Estimated by a model fitted to DFT

{"compound": "diamond", "system": "complex of a germanium atom occupying a carbon site and interstitial cobalt", "method": "ML-estimated HSE06", "complex binding energy, Ge_C(0) + Co_i(+1) → Ge_C–Co_i(+1) [eV]": -0.19}
{"compound": "2H-WSe2", "system": "nearest-neighbour pair of Sn substituting for W and the P-on-Se substitution", "method": "ML-HSE06", "binding energy evaluated at mid-gap [eV]": -0.31}
{"compound": "wurtzite GaN", "space_group": "P63mc", "system": "Y on Ga's site next to Zn on Ga's site", "method": "ML-predicted HSE06", "binding energy of the pair in charge state 0 [eV]": 0.12}
{"compound": "α-quartz SiO2", "system": "Al_Si-N_O pair", "method": "estimated HSE06", "remark": "shallow levels aren't counted", "0/-1 thermodynamic level (from VBM) [eV]": 3.03}